Q: What does ML-HSE give for melt-quenched amorphous As20Ge29S36Si15 (remark: a learned potential made the glass)?
A: The estimated band gap E_g excluding band-tail states is 1.99 eV.

Task: estimate the ML-r2SCAN+D3 result for amorphous Ge40Ga20Se40 (remark: a learned potential made the glass).
Answer: estimated band gap E_g excluding band-tail states 1.48 eV